Learned estimates of DFT results:

Within ML-DFT-r2SCAN, NiPt2 (space group Cmce) is found to have an isochoric specific heat at 298 K of 0.16 J/(g K).

Within ML-r2SCAN+rVV10, the (10-12) facet of As2MnSe3 (space group P-3m1, #164) is found to have a tensile surface stress averaged over directions of 0.4 N/m.

Within ML-r2SCAN+rVV10, C11H12N4 (space group P-1) is found to have a density of 1.4 g/cm³.

BaGeH6 (space group R-3m, #166) was studied in ML-DFT-r2SCAN, where its distance to the next conduction band equals 2.9 eV.